Throughout this document, values are a machine-learned model's estimates of what the named functional would produce, not calculations or measurements. Some random noise has been added.

Note that the estimated hybrid DFT (HSE06) interstitial detachment energy (cost of moving the added interstitial far from the cluster, all species neutral) for one Cu atom in an interstitial position added to a vacancy whose nearest neighbours include two Bi in Ge is 2.1 eV.
With the estimated hybrid DFT (HSE06) functional, the pairing energy (isolated defects minus complex) for neutral defects for a Re dopant on an In site complexed with a Se dopant on an O site in bixbyite indium oxide (Ia-3, No. 206) works out to 0.3 eV.
Within the estimated hybrid DFT (HSE06) approximation, the binding energy of the complex (neutral defects, positive means attraction) for an In–Re defect pair (In<sub>Ge</sub>–Re<sub>Si</sub>) in zinc-blende SiGe (ordered alloy structure) takes the value 0.1 eV.
As for a C–Re defect pair (CGe–ReGe) in diamond-cubic germanium (Fd3̄m), the binding energy E_b (> 0 is attractive) for neutral pair from neutral constituents with estimated hybrid DFT (HSE06) comes out at 0.99 eV.
With exchange and correlation described by estimated DFT (r2SCAN), the interfacial dopant segregation energy for an interstitial Ni atom at the plane of contact between a-Sn0.6Zn0.4O1.6 and silicon(100) (remark: an idealized interface; a learned potential made the glass) is -0.51 eV.
For an interface between sodium and SiGe(110) containing substitutional Zn on the Si site (remark: an idealized interface), we find the estimated DFT (r2SCAN) dopant segregation energy (best interface site relative to the semiconductor interior, negative if the interface is preferred) to be about -1.0 eV.
The entry for the hafnium(0001)-on-Hf-ended aluminium diboride-type hafnium diboride (0001) interface carrying C at a coverage of 1/4 ML (remark: not checked against measurements) records the estimated DFT (r2SCAN) relaxed work of separation as about 4.8 J/m^2.
Property: segregation energy per dopant atom; system: an interface between platinum monogermanide and silicon(100) containing O at an interstitial site (remark: an idealized interface); estimated DFT (r2SCAN) value: about -0.2 eV.
For reference, the estimated r²SCAN+rVV10 work of adhesion (energy per area to part the interface into relaxed surfaces, leaving the impurity where the energy is lower) for tin(100) on rutile-type tin dioxide (101) with F at 0.42 monolayer coverage where the two meet (remark: this method failed a lab check: a work of adhesion's change between two substrates) is about 1.77 J/m^2.
Estimated DFT (r2SCAN) predicts the separation energy per unit area (after relaxation, impurity kept on the side that minimizes the energy) for the strontium(111)/N-ended ε-Fe2N-type ditantalum nitride (-12-11) junction incorporating 1.1e15 F atoms per square centimetre (remark: not checked against measurements) to be 1.1 J/m^2.
The estimated DFT (r2SCAN) segregation energy (energy change on moving the dopant from inside the semiconductor to its most stable interface site) for the vanadium disilicide/silicon(110) heterointerface hosting a single Ti interstitial (remark: an idealized interface) is -2.0 eV.
Note that the estimated DFT (r2SCAN) bulk-to-interface segregation energy for the IrGa/SiGe(110) interface with a substitutional P atom (remark: an idealized interface) is about -1.1 eV.
